Estimates, from a fitted model

# ML-estimated bandgap [eV]; ML-estimated thermal conductivity [W/(m K)]; ML-estimated mean atomic volume [Å³ per atom]; ML-estimated heat of formation [eV/atom]; ML-estimated high-frequency dielectric constant
MoMgCa2O6 | 2.75 3.31 11.52 -2.89 4.3
Cu0.5Ni2.5P2O8 | 3.20 4.79 10.59 -1.98 3.1
Sm9Cs4B3Se9O11 | 2.78 1.20 22.8 -2.67 4.5
K3Ta2As0.85Si0.15Se11 | 1.59 0.63 27.9 -0.79 6.1
NdH2Br | 2.71 2.90 17.22 -1.22 5.4
AgK2AsO4 | 3.02 1.14 17.00 -1.57 2.8
Cd4RbN3 | 0.77 4.85 17.71 0.19 7.7
BiNiSO | 0.77 4.02 16.34 -0.75 11